Q: What does ML-r2SCAN give for the Si(001)/Nb6C5 interface, with segregated In?
A: The interface energy is 1.32 J/m².

Task: estimate the ML-r2SCAN result for the GaSb(001)/ZrRu interface.
Answer: interface energy 0.65 J/m²

Q: What does ML-r2SCAN give for TaPd3 on ZnTe(001)?
A: The interface energy is 0.79 J/m².

Q: What does ML-r2SCAN give for the ZnSe(001)/NiSb interface?
A: The interface energy is 0.98 J/m².

Q: What does ML-r2SCAN give for the AlGaAs2(110)/V3Pd interface?
A: The interface energy is 0.76 J/m².

Q: What does ML-r2SCAN give for the Ge(111)/MgGa2 interface?
A: The interface energy is 0.47 J/m².

Task: estimate the ML-r2SCAN result for the CdSe(000-1)/TiN interface.
Answer: interface energy 1.13 J/m²

Task: estimate the ML-r2SCAN result for the c-BN(110)/Nb5Te4 interface.
Answer: interface energy 3.33 J/m²

Task: estimate the ML-r2SCAN result for the InP(001)/TaPd2 interface.
Answer: interface energy 0.37 J/m²

Q: What does ML-r2SCAN give for the diamond(110)/Pt3Sn interface?
A: The interface energy is 4.26 J/m².

Task: estimate the ML-r2SCAN result for the AlAs(001)/Hf3Si2 interface.
Answer: interface energy 0.81 J/m²

Task: estimate the ML-r2SCAN result for the GaP(001)/Ti5Ge3 interface.
Answer: interface energy 0.22 J/m²

Task: estimate the ML-r2SCAN result for the CdSe(10-10)/Ta interface.
Answer: interface energy 0.24 J/m²

Q: What does ML-r2SCAN give for the SiGe(110)/HfN interface?
A: The interface energy is 1.41 J/m².

Q: What does ML-r2SCAN give for the BP(001)/Eu interface?
A: The interface energy is -1.35 J/m².

Q: What does ML-r2SCAN give for MoB on InAs(110)?
A: The interface energy is 1.80 J/m².